# Estimates from a network trained on simulations for materials that may not exist (not simulated directly)

Task: estimate the ML-r2SCAN with HSE06 band edges result for Pm on Dy's site in RbDyO2 [R-3m] (in the growth that favours it most) (remark: further charges may be stable).
Answer: formation energy (EF = Eg/2) 0.01 eV

Task: estimate the ML-r2SCAN with HSE06 band edges result for Ni_Zn in copper zinc tin sulfide (Cu2ZnSnS4) [I-4] (under the most favorable growth conditions for the defect) (remark: further charges may be stable).
Answer: formation energy (EF = Eg/2) 0.24 eV

Q: What does ML-r2SCAN with HSE06 band edges give for Vac_Li in lithium telluride (Li2Te) [P43212] (under the most favorable growth conditions for the defect) (remark: further charges may be stable)?
A: The formation energy (EF = Eg/2) is -0.08 eV.

Task: estimate the ML-r2SCAN+rVV10 with HSE06 band edges result for Sr_Pt in Sr3Pt2O7 [Cmc21] (under the most favorable growth conditions for the defect) (remark: further charges may be stable).
Answer: formation energy (EF = Eg/2) 3.13 eV